formula  method  remark  result
amorphous Si0.75Y0.16Al0.09Ox  ML-r2SCAN  a learned potential made the glass  estimated band gap including tail states 4.81 eV
amorphous Ge0.39S0.35Se0.26  ML-HSE06  a learned potential made the glass  estimated Eg excluding tail states 2.40 eV